Values estimated by a neural network for possibly hypothetical materials (not simulated directly).

Co2MoZn (space group Fm-3m, No. 225) was studied in ML-r2SCAN meta-GGA, where its ωp equals 3.29 eV.